Estimated by a model fitted to DFT

alpha-Al2O3, Mg–Cl defect pair (Mg_{Al}–Cl_{i})
functional: ML-hybrid DFT (HSE06)
pair binding energy for (Mg_{Al}–Cl_{i})^{×} from Mg_{Al}′ + Cl_{i}^{•} (positive = bound): 0.93 eV

4H-SiC (P6_3mc), Mg–Co defect pair (Mg_{Si}–Co_{i})
functional: surrogate hybrid DFT (HSE06)
pair binding energy for (Mg_{Si}–Co_{i})^{×} from Mg_{Si}′ + Co_{i}^{•} (positive = bound): 2.14 eV

bixbyite In2O3 (Ia-3), Sr on In's site next to interstitial O
functional: estimated hybrid DFT (HSE06)
pair binding energy for (Sr_{In}–O_{i})^{×} from Sr_{In}′ + O_{i}^{•} (positive = bound): 1 eV

β-Ga2O3 (C2/m), C on Ga's site next to Sb on Ga's site
functional: ML-estimated hybrid DFT (HSE06)
pair binding energy for (C_{Ga}–Sb_{Ga})^{•••} from C_{Ga}^{•} + Sb_{Ga}^{••} (positive = bound): -0.04 eV

diamond-cubic Ge (Fd-3m), Ga–Ge defect pair (Ga_{Ge}–Ge_{i})
functional: estimated hybrid DFT (HSE06)
pair binding energy for Fermi level at the conduction band minimum (positive = bound): 0.49 eV

hexagonal La2O3, Ag–F defect pair (AgLa–FO)
functional: ML-hybrid DFT (HSE06)
pair binding energy for (Ag_{La}–F_{O})^{×} from Ag_{La}′ + F_{O}^{•} (positive = bound): 0.47 eV

anatase TiO2, F–Cr defect pair (F_{O}–Cr_{i})
functional: ML-hybrid DFT (HSE06)
pair binding energy for Fermi level at the host's own trapped hole's level (positive = bound): -0.77 eV

ZnTe (F-43m), Sb on Zn's site next to interstitial Cu
functional: ML-hybrid DFT (HSE06)
pair binding energy for Fermi level at the valence band maximum (positive = bound): -0.15 eV

zinc-blende GaAs (F-43m), interstitial Cu next to interstitial F
functional: surrogate hybrid DFT (HSE06)
pair binding energy for (Cu_{i}–F_{i})^{×} from Cu_{i}^{•} + F_{i}′ (positive = bound): 0.56 eV

zinc-blende Si0.5Ge0.5, Au–vacancy defect pair (AuSi–VGe), chemically ordered alloy
functional: estimated hybrid DFT (HSE06)
pair binding energy for (Au_{Si}–Vac_{Ge})′ from Au_{Si}′ + Vac_{Ge}^{×} (positive = bound): 2.06 eV

alpha-quartz SiO2 (P3221), C on O's site next to Nb on Si's site
functional: estimated hybrid DFT (HSE06)
pair binding energy for (C_{O}–Nb_{Si})^{•} from C_{O}^{×} + Nb_{Si}^{•} (positive = bound): 0.54 eV

hexagonal GeO2, F–S defect pair (FO–SO)
functional: ML-predicted hybrid DFT (HSE06)
pair binding energy for neutral defects (positive = bound): 0.56 eV

diamond cubic Si, Cl–Mn defect pair (Cl_{i}–Mn_{i})
functional: surrogate hybrid DFT (HSE06)
pair binding energy for (Cl_{i}–Mn_{i})^{×} from Cl_{i}^{×} + Mn_{i}^{×} (positive = bound): 1.31 eV

wurtzite GaN (P6_3mc), Li–vacancy defect pair (LiGa–VGa)
functional: ML-predicted hybrid DFT (HSE06)
pair binding energy for (Li_{Ga}–Vac_{Ga})′′′ from Li_{Ga}′′ + Vac_{Ga}′ (positive = bound): -0.49 eV

diamond (C), Cu–Ti defect pair (CuC–TiC)
functional: estimated hybrid DFT (HSE06)
pair binding energy for (Cu_{C}–Ti_{C})′ from Cu_{C}′ + Ti_{C}^{×} (positive = bound): 3.63 eV

ZB InP, Mo–Zn defect pair (MoIn–ZnIn)
functional: ML-estimated hybrid DFT (HSE06)
pair binding energy for neutral defects (positive = bound): 1.42 eV

fluorite CaF2, Ba–Mo defect pair (BaCa–MoCa)
functional: surrogate hybrid DFT (HSE06)
pair binding energy for (Ba_{Ca}–Mo_{Ca})′′ from Ba_{Ca}^{×} + Mo_{Ca}′′ (positive = bound): 0.31 eV

beta-Si3N4 (P6_3/m), O–Sr defect pair (ON–SrSi)
functional: ML-predicted hybrid DFT (HSE06)
pair binding energy for (O_{N}–Sr_{Si})^{×} from O_{N}^{•} + Sr_{Si}′ (positive = bound): 2.38 eV

zinc-blende CdTe, Ag–C defect pair (AgCd–CTe)
functional: surrogate hybrid DFT (HSE06)
pair binding energy for neutral defects (positive = bound): 0.34 eV

cuprite Cu2O, Be–Ti defect pair (BeCu–TiCu)
functional: ML-estimated hybrid DFT (HSE06)
pair binding energy for (Be_{Cu}–Ti_{Cu})^{×} from Be_{Cu}^{×} + Ti_{Cu}^{×} (positive = bound): 0.65 eV

rutile SnO2 (P42/mnm), Ca on Sn's site next to Ga on Sn's site
functional: ML-hybrid DFT (HSE06)
pair binding energy for (Ca_{Sn}–Ga_{Sn})′ from Ca_{Sn}^{×} + Ga_{Sn}′ (positive = bound): 0.83 eV

2H-MoS2 (P63/mmc), La on Mo's site next to Sn on Mo's site
functional: estimated hybrid DFT (HSE06)
pair binding energy for neutral defects (positive = bound): 0.73 eV

CuAu-type In0.5Ga0.5As, Ag–C defect pair (AgGa–CGa), chemically ordered alloy
functional: surrogate hybrid DFT (HSE06)
pair binding energy for (Ag_{Ga}–C_{Ga})′ from Ag_{Ga}′′ + C_{Ga}^{•} (positive = bound): 0.78 eV

2H-WSe2, N–Zn defect pair (NSe–ZnW)
functional: ML-predicted hybrid DFT (HSE06)
pair binding energy for (N_{Se}–Zn_{W})^{×} from N_{Se}^{×} + Zn_{W}^{×} (positive = bound): 0.16 eV

wurtzite AlN (P6_3mc), Cl–Ti defect pair (ClN–TiAl)
functional: estimated hybrid DFT (HSE06)
pair binding energy for (Cl_{N}–Ti_{Al})^{••} from Cl_{N}^{••} + Ti_{Al}^{×} (positive = bound): 0.51 eV

h-BN (P6_3/mmc), C–Se defect pair (CN–SeN)
functional: ML-predicted hybrid DFT (HSE06)
pair binding energy for neutral defects (positive = bound): 3.74 eV

ordered Hf0.5Zr0.5O2 (Pc), H–Mn defect pair (H_{i}–Mn_{i}), chemically ordered alloy
functional: estimated hybrid DFT (HSE06)
pair binding energy for neutral defects (positive = bound): 1.7 eV

m-ZrO2, S–Zr defect pair (S_{O}–Zr_{i})
functional: ML-estimated hybrid DFT (HSE06)
pair binding energy for neutral defects (positive = bound): 0.54 eV

ferroelectric orthorhombic HfO2, C–S defect pair (CO–SO)
functional: ML-predicted hybrid DFT (HSE06)
pair binding energy for neutral defects (positive = bound): 1.59 eV

InGaZnO4 (P2/m), Na on In's site next to Si on In's site, an ordered alloy
functional: ML-predicted hybrid DFT (HSE06)
pair binding energy for neutral defects (positive = bound): 3.3 eV

zinc-blende ZnSe (F-43m), Lu–Si defect pair (LuZn–SiZn)
functional: ML-predicted hybrid DFT (HSE06)
pair binding energy for (Lu_{Zn}–Si_{Zn})^{•••} from Lu_{Zn}^{•} + Si_{Zn}^{••} (positive = bound): -0.6 eV

wurtzite ZnO (P63mc), Ca on Zn's site next to interstitial Cu
functional: surrogate hybrid DFT (HSE06)
pair binding energy for (Ca_{Zn}–Cu_{i})^{•} from Ca_{Zn}^{×} + Cu_{i}^{•} (positive = bound): 0.17 eV